Q: What does ML-r²SCAN give for CaEr2O4 [No. 62] (remark: without LO-TO splitting)?
A: The top zone-centre optical mode is 655 1/cm.